Approximate values: calculated results with some random noise added.

Applied to C in place of Ge or Si at the interface of Ge on Si(110) (1.59×10¹⁴ per cm²), approximate r²SCAN gives the energy difference ΔE (substitutional site in the 3rd Si atomic plane minus main interfacial site) as about 0.01 eV.
In the approximate HSE06 description of In on Hf's site next to interstitial Li in monoclinic HfO2 (P21/c), the binding energy Eb for neutral pair from neutral constituents (positive means attraction) is about 5.10 eV.
The approximate r²SCAN data give the grain boundary segregation free energy for Rh with Bi in solid solution (450 K) as about -1.04 eV.
System: Bi in place of Ge or Si at the interface of Ge on Si(110) (0.8×10¹⁴ per cm²); functional: approximate r²SCAN; ΔE_seg (bulk Si → interface): about -0.1 eV.
[approximate HSE06] The metastable (0/−1) CTL above the VBM for a La–Y defect pair (La_Hf–Y_Hf) in Hf1 O2 (Pca21, orthorhombic) is about 1.39 eV.
Q: What is the approximate r²SCAN lowest site segregation energy ΔE_seg for Ir with Ag in solid solution (850 K)? A: -0.91 eV.
If approximate HSE06 is used for a C–Ga defect pair (C_N–Ga_i) in Ga1 N1, the resulting (+2/0) CTL above the VBM is about 2.47 eV.
In the case of substitutional In on the Al or Ga site at the AlN/GaN(0001) heterointerface (sheet concentration of 2.85×10¹⁴ atoms/cm²), the E_seg (relative to bulk GaN) from approximate HSE06 is about -0.19 eV.
When ZrSe3/In2Se3-tet bilayer is treated with approximate r²SCAN+rVV10 with HSE06 band edges, the barrier height for electrons going from the bottom layer to the top layer is -0.5 eV.
In approximate r²SCAN, the energy barrier for three-dimensional migration associated with interstitial Ge (Ge_i) diffusion in tetragonal SrTiO3 (I4/mcm, tetragonal, net charge +4) is 0.43 eV.
The barrier to migration along the (0 0 1) plane for interstitial C (C_i) diffusion in tetragonal SnO (P4/nmm, tetragonal, doubly negative) (remark: In r2SCAN a form with the displaced host atom further from the guest, or the host further rearranged, lies up to 0.8 eV below the lowest compact form), according to approximate r²SCAN, is 0.98 eV.
Evaluating the migration energy barrier along the [1 0 1] direction for interstitial W (W_i) diffusion in monoclinic HfO2 (P21/c, monoclinic, doubly positive) (remark: The program warned of excitonic_instability at the lowest form or on the highest hop, so an electronic state may not be the lowest; At the highest saddle the closed shell isn't the lowest electronic state; If the spin changes on the way, to 2 unpaired electrons, the barrier in r2SCAN could be as low as 2.65 eV; If the spin changes on the way, to 2 unpaired electrons, the barrier in HSE06 could be as low as 2.78 eV) with approximate HSE06 gives 3.61 eV.
